Provenance: each value below was estimated by a machine-learned model emulating the named method, and none was calculated or measured. Some random noise has been added.

Result for the complex formed when Hf at an interstitial site joins a vacant site bordered by two P in substitutional positions in Ge, ML-HSE06 level, interstitial detachment energy (cost of moving the added interstitial far from the cluster, all species neutral): about 3.7 eV.
Turning to the vacancy-centred In4V cluster in Ge (Fd-3m), the ML-HSE06 cluster binding energy (isolated neutral vacancy and dopants minus the neutral cluster) amounts to about 4.1 eV.
Q: What is the ML-r2SCAN+rVV10 relaxed separation energy per unit area for the TiN(001)/LaAlO3(11-20) (rhombohedral perovskite structure) junction incorporating 7.4 Cl atoms per square nanometre (remark: this method failed a lab check: a work of adhesion's change between two substrates)? A: about 0.63 J/m².
For As substituting for Si at the interface that Si(110) forms with Ti3Ir (relaxed from COD 1537950) (remark: an idealized interface), the ML-r2SCAN dopant segregation energy is -1.1 eV.
Next is Li at an interstitial site placed at the amorphous Ta0.6Si0.4O2.3-on-Si(001) interface (remark: an idealized interface; a learned potential made the glass), where ML-r2SCAN puts the segregation energy per dopant atom at -1.7 eV.
ML-HSE06 | Mo on a host lattice site adjacent to the Na interstitial in Si (Fd-3m) | pair binding strength (energy by which the neutral pair lies below its separate neutral constituents) | 1.4 eV
For reference, the ML-r2SCAN+rVV10 work of separation for Sb(0001) on Pd2Si(11-21) (Fe2P structure) with 2.8e14 atoms/cm² of B where the two meet (remark: this method has passed no lab check, and failed one on pairs that react) is about 0.96 J/m².
The predicted work of adhesion (energy per area to part the interface into relaxed surfaces, leaving the impurity where the energy is lower) for Sb(0001) deposited over C at an areal density of 8.8 nm^-2 on wurtzite-type GaN(11-20) (remark: this method failed its lab check), using ML-r2SCAN+rVV10, is about 0.36 J/m².
Question: For interstitial Al immediately neighbouring the Cr_i defect in ZnS, what is the defect binding energy (pair and separate parts all uncharged, positive means bound) in ML-HSE06? Answer: 2.0 eV.
For the work of separation (relaxed separated slabs minus the joined interface, per unit area, with the impurity on its preferred side) of an interface holding 9.3e14 F atoms per square centimetre between Ca(111) and Al-ended 211 MAX-type Ti2AlC(0001) (remark: not checked against measurements), ML-r2SCAN yields 0.97 J/m².
In the case of the 1NN complex of C on the Hf sublattice with Pt occupying one Hf site in HfZrO4, the pair binding strength (energy by which the neutral pair lies below its separate neutral constituents) from ML-HSE06 is 0.2 eV.
Our ML-r2SCAN estimate of the best-site segregation energy for substitutional As on the Si site sitting between the amorphous Si0.7Ge0.3O2 film and the Si(001) surface (remark: an idealized interface; a learned potential made the glass) is about -0.97 eV.
Question: For a film of Ga(010) on CoSi(001) (FeSi structure) with F at 11.5 atoms per nm² at the interface (remark: this method has passed no lab check, and failed one on pairs that react), what is the work of separation after relaxation in ML-r2SCAN+rVV10? Answer: about 1.3 J/m2.
Here the neutral-interstitial binding energy for the Zr_i defect held at the As3V cluster in Si is given by ML-HSE06 as 2.3 eV.
With ML-HSE06, the neutral-pair binding energy (positive when the pair is more stable than its separate neutral parts) for O at an interstitial site paired with one Ca atom in place of a host Ge atom at nearest-neighbour distance in germanium is about 1.9 eV.
